Estimated by a model fitted to DFT

| compound | theory | remark | work of separation [J/m²] |
|---|---|---|---|
| LaSn3(110)/TaTe4(100) interface | ML-r²SCAN+rVV10 | - | 0.91 |
| AlGaAs2(112) [zincblende (110)]/Ag2O(110) interface | ML-r²SCAN+rVV10 | - | 1.56 |
| Nb3Au(100)/Nb3Te(100) interface | ML-r²SCAN+rVV10 | - | 4.69 |
| Ti3AlN(110)/Cr3C2(101) interface | ML-r²SCAN+rVV10 | - | 6.05 |
| P63/mmc Ti2AlN(0001) on Pnnm InS(101) | ML-r²SCAN+rVV10 | this method failed a lab check: work of separation | 3.39 |
| P4/nmm AgLaOS(001) on Pnma GaO2H(100) | ML-r²SCAN+rVV10 | - | 0.54 |
| Na2S(111)/SmSF(001) interface | ML-r²SCAN+rVV10 | - | 0.39 |
| Ta(110)/WO3(001) interface | ML-r²SCAN+rVV10 | this method failed a lab check: a work of adhesion's change between two substrates | 2.87 |
| Ta2N(11-2-1)/BaZrO3(110) interface | ML-r²SCAN+rVV10 | this method failed a lab check: work of separation | 1.88 |
| Nb2B3(010)/1T'-MoTe2(001) interface | ML-r²SCAN+rVV10 | - | 1.83 |
| Ru5Si3(100)/CaAg(010) interface | ML-r²SCAN+rVV10 | - | 2.83 |
| Cmcm YGe(010) on P4mm BaTiO3(110) | ML-r²SCAN+rVV10 | this method failed a lab check: work of separation | 1.47 |
| Ni3Se2(10-11)/TaTe4(100) interface | ML-r²SCAN+rVV10 | - | 0.51 |
| LaMg(110)/YPtSb(110) interface | ML-r²SCAN+rVV10 | this method failed a lab check: work of separation | 1.93 |
| Fe(111)/Nb(110) interface | ML-r²SCAN+rVV10 | - | 4.62 |
| KErTe2(10-14)/c-BN(110) interface | ML-r²SCAN+rVV10 | - | 0.43 |
| LiAlSi(110)/BaCu2O2(001) interface | ML-r²SCAN+rVV10 | - | 1.55 |
| TaGe2(10-10)/Zn(0001) interface | ML-r²SCAN+rVV10 | - | 2.11 |
| YGa2(11-20)/HoRh(111) interface | ML-r²SCAN+rVV10 | - | 3 |
| Ba(110)/MoO2(010) interface | ML-r²SCAN+rVV10 | this method has passed no lab check, and failed one on pairs that react | 2.31 |
| YGe3(001)/CuAl(001) interface | ML-r²SCAN+rVV10 | - | 2.07 |
| ZrN(100)/SnF4(001) interface | ML-r²SCAN+rVV10 | this method failed a lab check: work of separation | 2.82 |
| Ce(111)/Ta2B(101) interface | ML-r²SCAN+rVV10 | this method has passed no lab check, and failed one on pairs that react | 3.58 |
| orthorhombic SrZrO3(101)/NaCl(100) interface | ML-r²SCAN+rVV10 | - | 1.1 |
| P63/mmc Pt2B(0001) on P213 PdGa(111) | ML-r²SCAN+rVV10 | - | 3.23 |
| BiAlO3(11-20)/MnS(100) interface | ML-r²SCAN+rVV10 | - | 1.27 |
| cubic CdS(110)/RbTbS2(10-14) interface | ML-r²SCAN+rVV10 | - | 0.65 |
| CuAl2(110)/TlAgTe(001) interface | ML-r²SCAN+rVV10 | this method failed a lab check: work of separation | 1.24 |
| Fe(110)/LaB6(111) interface | ML-r²SCAN+rVV10 | this method has passed no lab check, and failed one on pairs that react | 2.97 |
| SrRuO3(100)/Hf(10-11) interface | ML-r²SCAN+rVV10 | - | 4.48 |
| VB2(10-12)/GaP(110) interface | ML-r²SCAN+rVV10 | this method failed a lab check: work of separation | 2.19 |
| Nb(110)/B2O3(01−11) interface | ML-r²SCAN+rVV10 | this method failed a lab check: a work of adhesion's change between two substrates | 0.98 |